| compound | symmetry | system | method | remark | acceptor ionization energy (0/−1) [eV] |
|---|---|---|---|---|---|
| Cs8HgSb15 | F-43m | Rh on Sb's site | ML-r2SCAN+rVV10 with HSE06 band edges | further charges may be stable | 0.70 |
| AlMo2N5 | P-3 | interstitial N | ML-r2SCAN with HSE06 band edges | further charges may be stable | 1.28 |
| Li$_3$NbTe$_4$ | P$\bar{4}$3m, #215 | point defect Va$_{\mathrm{Te}}$ | ML-r2SCAN+rVV10 with HSE06 band edges | further charges may be stable | 2.17 |
| Cs$_2$Hg$_7$Mg$_7$O$_{14}$Te$_2$ | P$\bar{6}$2m, #189 | point defect O$_{\mathrm{Hg}}$ | ML-r2SCAN+rVV10 with HSE06 band edges | further charges may be stable | 1.09 |
| As$_4$Cd$_2$SiSn | I$\bar{4}$, #82 | point defect Li$_{\mathrm{Cd}}$ | ML-HSE06 | further charges may be stable | 0.02 |
| As$_2$BeSi | I$\bar{4}$2d, #122 | point defect As$_{\mathrm{Si}}$ | ML-HSE06 | further charges may be stable | 1.59 |
| AsInTe$_3$ | C2/m, #12 | point defect C$_{\mathrm{As}}$ | ML-HSE06 | further charges may be stable | 0.09 |
| silicon disulfide | Ibam, #72 | point defect B$_{\mathrm{Si}}$ | ML-DD-RSH-CAM | further charges may be stable | 1.58 |